Crystal  Space group  Method  Result
tetragonal ordered Na0.5Rb0.5I  P4/mmm  ML-r²SCAN+rVV10  distance to the next conduction band 1.02 eV
Zr2CrAg3  R-3m  ML-DFT (r2SCAN)  longitudinal sound speed 4.52 km/s
triclinic Gd3Ho8AlS6O14  P-1  ML-HSE06, on the structure from r²SCAN, of the electrons alone, at long wavelengths  refractive index 2.12
tetragonal La-In-Ga-Sn compound La2InGa4Sn3  P-4m2  ML-DFT (r2SCAN)  interband ε2 (1 eV) 49.4
rhombohedral NaLaSeS  R3m  ML-DFT (r2SCAN)  net magnetic moment 0.000 μB per atom
monoclinic SrCu(SO3)2  C2/c  ML-DFT (r2SCAN)  vibrational free energy (600 K) -48 meV/atom
orthorhombic Ti-Au-Zn compound Ti6AuZn5  Cmmm  ML-DFT (r2SCAN)  absorption of a small sphere in water (700 to 1350 nm) 5.74 μm²/μm³
C7H9NiIN  C2/c  ML-r²SCAN+rVV10 shifted to the HSE06 gap  refractive index at 589 nm 1.90